# A fitted model's guesses for known or invented materials (not calculations)

When ordered PbGa₁.₅Al₂.₅ (space group No. 99) is calculated with ML-DFT-r2SCAN, the resistivity ρ at 300 K is 13.8 micro-ohm cm. We ran ML-DFT-PBEsol on Pd₃TlEr₃NdS₅ (space group No. 225) and found that its resistivity ρ at 300 K is 63 micro-ohm cm. When Pd₈Si (space group No. 139) is calculated with ML-DFT-PBEsol, the resistivity ρ at 300 K is 12.3 micro-ohm cm. When ordered Sr₀.₄Ca₀.₆Li₂Sn₂ (space group No. 141) is calculated with ML-DFT-r2SCAN, the resistivity ρ at 300 K is 53 micro-ohm cm. When PtSrSi (space group No. 198) is calculated with ML-DFT-r2SCAN, the resistivity ρ at 300 K is 24.6 micro-ohm cm. We ran ML-DFT-r2SCAN on AlHf₂ (space group No. 230) and found that its resistivity ρ at 300 K is 55 micro-ohm cm. We ran ML-DFT-r2SCAN on L21 AlTiZr₂ and found that its resistivity ρ at 300 K is 74 micro-ohm cm. When MgMo6S8 (space group R-3) is calculated with ML-DFT-PBEsol, the resistivity ρ at 300 K is 235 micro-ohm cm.